crystal  theory  remark  electron barrier [eV]
V2Ga5 deposited on AlGaN2(0001)  ML-r2SCAN with HSE06 band edges  this method failed a lab check  2.07
CoGa3 deposited on zinc oxide (0001)  ML-r2SCAN with HSE06 band edges  this method failed a lab check  0.03
PdBi2 deposited on β-Ga2O3(100)  ML-r2SCAN with HSE06 band edges  this method failed a lab check  0.42
VPd2 deposited on 4H-SiC(000-1)  ML-r2SCAN with HSE06 band edges  this method failed a lab check  1.17
TaNi2 deposited on SiGe(110)  ML-r2SCAN with HSE06 band edges  this method failed a lab check  0.65
LaOs2 deposited on diamond(001)  ML-r2SCAN with HSE06 band edges  this method failed a lab check  4.03
CaSi on CdSe(10-10)  ML-r2SCAN with HSE06 band edges  this method failed a lab check  -0.48
zirconium diboride deposited on gallium nitride (10-10)  ML-r2SCAN with HSE06 band edges  this method failed a lab check  0.86
Y5Sn3 deposited on InAlAs2(001)  ML-r2SCAN with HSE06 band edges  this method failed a lab check  0.26
HfW2 deposited on 3C-SiC(001)  ML-r2SCAN with HSE06 band edges  this method failed a lab check  0.44
iridium deposited on aluminum nitride (10-10)  ML-r2SCAN with HSE06 band edges  this method failed a lab check  3.30
titanium monoselenide deposited on germanium(111)  ML-r2SCAN with HSE06 band edges  this method failed a lab check  0.59